Predictions of a model fitted to DFT for real and hypothetical materials (not first-principles results)

With ML-r2SCAN+rVV10, we obtain for Re(0001) on VB(111) (CrB structure) (remark: this method failed a lab check) a work of separation of 5.44 J/m².

Calculations on Au$_2$GePd$_2$PtSc$_2$ (P6/mmm) with ML-DFT (r2SCAN) yield a formation energy of -0.75 eV per atom.

Calculations on the PdPt$_7$Ru$_7$W(100) surface (P$\bar{4}$3m) with ML-DFT (r2SCAN) yield a work function of 5.10 eV.

Calculations on Al$_2$Ca$_3$F$_{12}$ (Ia$\bar{3}$d) with ML-r2SCAN+rVV10 yield a hole mass of 15.2 m_e.

Calculations on the Cl$_2$STl$_4$(103) surface (I$\bar{4}$2d) with ML-r2SCAN+rVV10 yield a surface energy of 0.30 J/m².

With ML-DFT (r2SCAN), we obtain for Ba2ErRhO6 (Fm-3m) a plasma frequency of 1.71 eV.

With ML-DFT (r2SCAN), we obtain for the (001) surface of KBaMg3As3 (P4/nmm) an ionization energy of 2.15 eV.

Calculations on the (20-1) surface of C16H36Ag2Br4O5 (C2) (from the bulk band edges) with ML-hybrid DFT (HSE06) yield an ionization energy of 5.86 eV.